## NiAgSrGe$_2$ in Imm2
ML-r2SCAN results
reflectance at the dip: 39 %

## Ba4Bi2O in I4mm, N on O's site, in the growth that favours it most
ML-r²SCAN+rVV10 with HSE06 band edges results
remark: further charges may be stable
E$_f$(q = 0, E$_F$ = E$_{VBM}$): 0.7 eV

## SnScBa in P4/nmm
ML-r2SCAN results
E$_{coh}$ (SOC): 3.7 eV per atom

## melt-quenched amorphous Ge$_{0.43}$Ga$_{0.34}$Zn$_{0.23}$O$_{1.6}$
ML-r²SCAN+rVV10 results
remark: a learned potential made the glass
cation coordination number (mean): 4.4

## La2AgNi3Pd4 in P-4m2
ML-r2SCAN results
solar absorptance α$_s$ (opaque): 42 %

## Al4Te3S3 in P4/ncc
ML-r2SCAN results
electron polaron binding energy: 30 meV

## Zr$_3$Hf$_2$Dy$_5$Sb$_5$ in Cm
ML-r2SCAN results
v$_m$: 2.5 km/s

## Ag$_5$SeF$_4$ in I4/m
ML-r2SCAN results
interband ε$_2$ at 1.5 eV: 1.8

## AlBiCa$_2$S$_5$ in Cmc2$_1$, (010) surface, from the bulk band edges
ML-r²SCAN+rVV10 results
E$_{vac}$ − E$_{CBM}$: 4.1 eV

## CuIn$_5$Al$_3$Ba$_4$B$_3$ in P3m1
ML-r2SCAN results
energy width ΔE of the hyperbolic window: 0.00 eV

## film of LaCd(110) on GaP(111)B
ML-r²SCAN+rVV10 results
shortest interatomic distance across the interface: 2.7 Å

## CdMgTe$_2$ in I-42d
ML-r²SCAN+rVV10 and r²SCAN results
maximum shear piezoelectric coefficient d: 6 pC/N

## AgBa2AlSe4 in I-42m
ML-r²SCAN+rVV10 results
hole eff. mass (c direction): 0.9 m0

## Co$_4$Mn$_2$TaTi in P4/mmm
ML-r2SCAN results
mean atomic volume: 13 Å^3/atom

## interface of In$_{0.4375}$Al$_{0.1875}$Ga$_{0.375}$P with HgMgS (Hg fraction 0.5), coherently strained to (110)-oriented Cd$_{0.25}$Mg$_{0.75}$Se
ML-HSE06 with spin–orbit coupling results
predicted energy gap of Hg$_{0.5}$Mg$_{0.5}$S: 1.7 eV

## Ni2TaZn in Fm-3m
ML-r2SCAN results
ω$_{max}$: 237 cm^-1